Estimates, from a fitted model

Columns: ML-estimated band gap energy [eV]; ML-estimated bulk modulus [gigapascals]; ML-estimated Debye temperature [K]
Cd₂Al₄H₂O₉, 4.59 140 557
Li2La2Ti3O10 (I4/mmm), 3.53 130 540
Be₂SnGeP₄, 1.69 90 482
Ge₂P, 0.68 44 329
ZnEr₂Se₄, 1.89 63 223
InH4I3O11 (P-1), 4.06 28 240
Cl₃NaSn, 3.67 15 162
Cs₂ZnSi₃S₈, 4.23 21 217
LaIrO₃, 1.21 180 346
GeAs2H16C6Cl2, 4.67 9 216
Sr₂MgAl₆Te₃Se₉, 3.02 35 230
Fe₁.₃Mn₀.₇Mo₃O₈, 1.06 150 443
Rb₄Nb₂S₁₁, 2.29 18 186
Sc₂Co₂Se₂O₃ (#139), 1.38 90 312
SrLa₂HgO₅, 3.43 100 303
Cu₂Si₀.₂₅Ge₀.₇₅S₃, 1.82 80 339